These calculated values have been blurred a little, so none is exact

With approximate r2SCAN, we obtain for migration of interstitial B in LiTaO3 (R3c) (rhombohedral, charge +3) a rate-limiting migration barrier (along [1 2 -1]) of 1.35 eV. With approximate HSE06, we obtain for one C atom in place of a host O atom next to the W_Hf substitutional defect in monoclinic HfO2 (remark: the host may rearrange around C_O–W_Hf(+7); C_O–W_Hf(+7) may not be converged; C_O–W_Hf(+5) has rearranged away from the named sites; C_O–W_Hf can rearrange into a lower defect) a transition level below conduction band (+7/+5) of 4.15 eV. Calculations on substitutional nitrogen on the silicon sublattice beside aluminum on the silicon site in silicon with approximate HSE06 (remark: at or just beyond a band edge in HSE06) yield a thermodynamic -1/-2 level above the valence band of 0.97 eV. Calculations on a nearest-neighbor pair of In substituting for Ga and substitutional F on the N sublattice in wurtzite GaN with approximate HSE06 yield a binding energy for E_F pinned at the valence band's top of 0.08 eV. With approximate HSE06, we obtain for a Sr atom occupying a Hf site next to the O vacancy in HfZrO4 (Pc) (an ordered alloy) an energy of the -1/-2 transition above the valence band top of 4.66 eV. With approximate HSE06, we obtain for a complex of B on the Be site and B at a Be site in wurtzite BeO (P63mc) a position of the 0/-1 level above the VBM of 7.2 eV. Calculations on a nearest-neighbor pair of an oxygen vacancy and a vacancy on the aluminum site in rhombohedral LaAlO3 with approximate HSE06 yield a binding energy (positive if they attract) (v_Al(-3) + v_O(0) → v_Al–v_O(-3)) of 0.23 eV. With approximate HSE06, we obtain for Al on the In site paired with a C atom occupying an O site in bixbyite In2O3 a binding energy (positive if they attract) (between neutral defects) of 1.03 eV. Calculations on S replacing an O atom beside substitutional Ge on the Si sublattice in alpha-quartz SiO2 (P3221) with approximate HSE06 yield a binding energy of the complex formed via Ge_Si(0) + S_O(+1) → Ge_Si–S_O(+1) of 0.83 eV. With approximate r2SCAN, we obtain for interstitial H diffusion in SnO (P4/nmm) (tetragonal, charge +1) a migration barrier (within the (0 0 1) plane) of 0.34 eV. Calculations on the C_Ge-F_i complex in diamond-cubic Ge (Fd-3m) with approximate HSE06 yield a binding energy with pair and constituents neutral of 0.13 eV. Calculations on a nearest-neighbor pair of P on the S site and a Cl_S substitution in bulk 2H-MoS2 with approximate HSE06 yield a binding energy (positive if they attract) (between neutral defects) of 1.49 eV. Calculations on N on O's site next to S on O's site in monoclinic Ga2O3 with approximate HSE06 yield a binding energy (positive if they attract) (N_O(-1) + S_O(0) → N_O–S_O(-1)) of 0.21 eV. With approximate HSE06, we obtain for the first-neighbour pair formed by Hf on the Al sublattice and Sc substituting for Al in wurtzite AlN (P63mc) a transition level above valence band (0/-1) of 5.26 eV. Calculations on the 0 state of O on interstitial sites in InGaAs2 (P-4m2) (ordered zinc-blende) with approximate r2SCAN yield a kinetic barrier to long-range diffusion (within the (0 0 1) plane) of 2.08 eV. Calculations on the Be_C-Ge_C pair in diamond with approximate HSE06 (remark: at or just beyond a band edge in HSE06) yield a thermodynamic +1/0 level above the valence band of -0.2 eV. With approximate HSE06, we obtain for substitutional Si on the Zr sublattice next to a Ti_Zr substitution in monoclinic ZrO2 a ε(+1/0) above the valence band maximum of 0.97 eV. Calculations on the 1NN complex of a single Cu atom replacing Ga with the Ga-on-As substitution in zinc-blende GaAs (F-43m) with approximate HSE06 (remark: Cu_Ga–Ga_As can rearrange into a lower defect) yield a transition level above valence band (0/-1) of 0.08 eV. Calculations on substitutional Si on the B site paired with the Be-on-B substitution at nearest-neighbour distance in bulk hexagonal BN with approximate HSE06 yield an energy gain upon Be_B(0) + Si_B(+1) → Be_B–Si_B(+1) of 0.32 eV. With approximate HSE06, we obtain for substitutional Al on the Ge site paired with a single P atom replacing Ge at nearest-neighbour distance in alpha-quartz GeO2 (P3121) a complex binding energy, Al_Ge(-1) + P_Ge(+1) → Al_Ge–P_Ge(0) of 0.77 eV. With approximate HSE06, we obtain for Ar(i), q = 0 in hexagonal La2O3 an activation energy for migration (within the (0 0 1) plane) of 0.43 eV. Calculations on the Sb interstitial carrying total charge -1 in ZnS (zinc-blende) with approximate HSE06 (remark: In r2SCAN a form with the displaced host atom further from the guest, or the host further rearranged, lies up to 0.2 eV below the lowest compact form) yield a migration enthalpy (in all three dimensions) of 0.55 eV. With approximate HSE06, we obtain for a Zn vacancy in cubic ZnSe a ε(-1/-2) referenced to the valence band edge of 1.37 eV. Calculations on Na on interstitial sites with charge +1 in bulk 2H-WS2 with approximate r2SCAN (remark: r2SCAN's barrier changed by -0.16 eV from the smaller supercell to the larger, so it may not be converged in the cell's size) yield an activation energy for migration (within the (0 0 1) plane) of 0.63 eV.